Throughout this document, values are a machine-learned model's estimates of what the named functional would produce, not calculations or measurements. Some random noise has been added.

Density functional theory with ML-predicted r2SCAN+rVV10 puts the work of separation after relaxation for Al-ended Ti2AlC(0001) covered first with 8.6 Zr atoms per square nanometre and then with Sr(111) (remark: this method has passed no lab check, and failed one on pairs that react) at 1.5 J/m^2.
In ML-predicted r2SCAN, the dopant segregation energy (best interface site relative to the semiconductor interior, negative if the interface is preferred) associated with the Be_Ge substitutional defect at the Ge(100) face beneath a layer of Pt (remark: an idealized interface) is -1.0 eV.
As for a vacancy decorated with two Te on adjacent substitutional sites in Si-I with one Hf atom in an interstitial position attached, the interstitial binding energy (relative to the existing neutral cluster and a distant neutral interstitial, positive if bound) with ML-predicted HSE06 comes out at 2.1 eV.
Applied to the Nb(110)/Ta2C(01-11) boundary decorated with O impurities at 1.1e15 cm⁻² (remark: not checked against measurements), ML-predicted r2SCAN gives the interfacial work of separation (both surfaces relaxed, impurity retained by the one that binds it more strongly) as 2.09 J/m^2.
For a single AsAlV defect in diamond-cubic Ge (Fd-3m), the total complex binding energy (summed formation energies of the neutral constituents minus that of the neutral cluster) expected from ML-predicted HSE06 is 2.35 eV.
The segregation energy (best interface site versus semiconductor bulk, negative values favour pile-up) for a single Ru interstitial at the interface between MnSi and SiGe(100) (remark: an idealized interface), according to ML-predicted r2SCAN, is about -2.20 eV.
The entry for rutile-structured GeO2(101) covered first with F at 0.83 monolayer coverage and then with Ag(111) (remark: this method failed a lab check: a work of adhesion's change between two substrates) records the ML-predicted r2SCAN+rVV10 interfacial work of separation (both surfaces relaxed, impurity retained by the one that binds it more strongly) as 1.86 J/m^2.
Here the bulk-to-interface segregation energy for a single Hf interstitial at the amorphous Ta0.7La0.3O2.2/Si(100) interface (remark: an idealized interface; a learned potential made the glass) is given by ML-predicted r2SCAN as -3.80 eV.
What does ML-predicted r2SCAN give for the relaxed separation work (lower of the values for leaving the impurity on the film or on the substrate) of the Cd(0001)/ReB2(10-10) interface after the addition of 5.6 atoms/nm² of B (remark: not checked against measurements)? about 1.25 J/m^2.
Entry for the Fe_i-Br_O associate in ZnO (zinc oxide): ML-predicted HSE06 binding energy (positive if they attract) (between neutral defects) = about -0.61 eV.
ML-predicted HSE06 puts the pair binding energy (energy released on pairing) for neutral defects for Ge on Al's site next to Nb on Al's site in zinc-blende AlAs (F-43m) at about 0.5 eV.
Using ML-predicted r2SCAN, we find that the segregation energy (minimum dopant energy over interface sites minus its energy within the semiconductor) for an extra Fe atom between lattice sites where V meets SiGe(100) (remark: an idealized interface) is -2.3 eV.
[ML-predicted HSE06] The association energy for neutral defects (isolated defects minus complex) for the vacancy–sulfur complex (Vac_Ge–S_i) in zinc-blende SiGe (F-43m, ordered alloy) is 3.47 eV.
[ML-predicted r2SCAN+rVV10] The work of separation (relaxed separated slabs minus the joined interface, per unit area, with the impurity on its preferred side) for CuZn(110)/WSi2(001) with 6.5 atoms/nm² of N between film and substrate (remark: this method has passed no lab check, and failed one on pairs that react) is about 2.8 J/m^2.
